Calculated results with some random noise added

When Sn on Hf's site next to interstitial N in monoclinic HfO2 (P21/c) is calculated with approximate hybrid DFT (HSE06) (remark: N_i can rearrange into a lower defect), the pairing energy for (Sn_Hf-N_i) (q = +1) from Sn_Hf (q = 0) + N_i (q = +1) (positive = bound) is -0.07 eV. When Y on Zr's site next to a vacancy of O in monoclinic ZrO2 (P21/c) is calculated with approximate hybrid DFT (HSE06), the acceptor level (0/−) above E_v is 4.09 eV. When a complex of aluminum incorporated on the yttrium sublattice and nitrogen incorporated on the oxygen sublattice (Al_Y–N_O) in C-type Y2O3 is calculated with approximate hybrid DFT (HSE06), the transition level (4+/3+) above E_v is 1.38 eV. When a complex of aluminum incorporated on the hafnium sublattice and an oxygen monovacancy (Al_Hf–V_O) in ordered Hf0.5Zr0.5O2 (No. 7) (ordered alloy) is calculated with approximate hybrid DFT (HSE06), the pairing energy for (Al_Hf-V_O) (q = -1) from Al_Hf (q = -1) + V_O (q = 0) (positive = bound) is 0.78 eV. We ran approximate hybrid DFT (HSE06) on a complex of phosphorus on the indium site and zinc incorporated on the indium sublattice (P_In–Zn_In) in cubic InP (No. 216) and found that its pairing energy for (P_In-Zn_In) (q = -1) from P_In (q = 0) + Zn_In (q = -1) (positive = bound) is -0.57 eV. We ran approximate hybrid DFT (HSE06) on a complex of aluminum incorporated on the silicon sublattice and germanium incorporated on the silicon sublattice (Al_Si–Ge_Si) in alpha-quartz SiO2 (No. 154) and found that its donor level (+/0) above E_v is -0.38 eV. When fluorine hopping between interstitial positions in WS2 (No. 194) (bulk 2H, q = -1) is calculated with approximate DFT (r2SCAN) (remark: r2SCAN's barrier changed by -0.12 eV from the smaller supercell to the larger, so it may not be converged in the cell's size), the migration barrier within the (0 0 1) plane is 1.24 eV. When a complex of fluorine incorporated on the nitrogen sublattice and scandium incorporated on the gallium sublattice (F_N–Sc_Ga) in wurtzite GaN is calculated with approximate hybrid DFT (HSE06), the pairing energy for neutral defects (positive = bound) is -0.18 eV.